Machine-learning estimates for known or invented materials (not first-principles results).

With ML-r²SCAN+rVV10, we obtain for 1L-phosphorene in contact with ZrN(100) a work per unit area to rigidly separate the interface of 1.4 J/m^2.